Estimated by a model fitted to DFT

Within ML-r²SCAN+rVV10, Fd-3m Ge(110) on Pbam Pb3O4(100) is found to have an ideal work of separation (W_sep) of 1.79 J/m2.
Within ML-r²SCAN+rVV10, Sr(001) on WSi2(110) (molybdenum disilicide structure) (remark: this method has passed no lab check, and failed one on pairs that react) is found to have a separation work of 1.67 J/m2.
hexagonal YCu₅(101̄0) covered by monoclinic Co₂Al₉(011) was studied in ML-r²SCAN+rVV10, where its ideal work of separation (W_sep) equals 2.92 J/m2.
Within ML-r²SCAN+rVV10, Cmcm TiSi2(010) on P63/mmc Ti(10-10) is found to have an ideal work of separation (W_sep) of 4.78 J/m2.
P63mc ZnO(10-10) on Fm-3m TmN(100) was studied in ML-r²SCAN+rVV10, where its ideal work of separation (W_sep) equals 1.58 J/m2.
Within ML-r²SCAN+rVV10, cubic YPt₃(100) covered by hexagonal Hf(101̄0) is found to have an ideal work of separation (W_sep) of 5.49 J/m2.
Within ML-r²SCAN+rVV10, P63/mmc Be(0001) on Fm-3m AgBr(110) (remark: this method failed a lab check: work of separation) is found to have an ideal work of separation (W_sep) of 0.96 J/m2.
tetragonal Bi₂O₂Se(103) covered by hexagonal Tc(0001) was studied in ML-r²SCAN+rVV10 (remark: this method failed a lab check: work of separation), where its ideal work of separation (W_sep) equals 2.18 J/m2.